Estimates, from a fitted model

For each compound: ML-estimated average volume per atom [Å³]; ML-estimated melting temperature [K]
In2PbSe4 | 26.6 1093
KY2Ag3S5 | 22.6 1335
Tl0.99Li0.01AsSe2 | 27.3 653
V2FeCoO7 | 12.28 1411
Ce2Sm3HoRh6 | 20.9 1436
Co3Ba7SeO13 | 17.01 1551
InAgBr4O12 | 15.75 572
H4C2WSO | 12.05 563
Al13Pt | 16.75 1050
Tl4H2SBr2O2 | 23.1 572
La3Zn4Cu0.04Pt3.96 (Immm) | 20.4 1409
Li2AsAu | 15.75 1095
K4FeB3Se2O14 | 13.86 973
VInH2O5 | 11.15 991
Y2Ni9Te6 | 18.03 1418
RbPb2Cl5 | 28.5 745
Zr0.98Cu0.02O2 | 11.35 2757
NbP2S6 | 24.0 860
Ni2Na5Br4O2 | 21.0 933
Na3Te3In | 32.7 869
Na14Si2HgP8 | 23.1 1075
SbPS | 24.4 760
Eu18ZnS12N9Cl5 | 21.0 1612
Lu4Ta5Sn6 | 21.7 1981